ML estimates for real and hypothetical materials:

crystal & symmetry & functional & speed of sound (longitudinal) [km/s] \\
\hline
ZnPdZr4 & P4/mcc & ML-r²SCAN & 4.30 \\
InCdSbS & R3m & ML-r2SCAN+rVV10 & 3.75 \\
CuSnSb2 & I-42d & ML-r2SCAN+rVV10 & 3.44 \\
IrRh3Ca2Ge4 & P-4m2 & ML-r²SCAN & 5.04 \\